{"compound": "amorphous As₈Se₂₉Si₃₅Te₂₈", "method": "ML-r²SCAN", "remark": "a learned potential made the glass", "static dielectric constant ε_0": 8.5}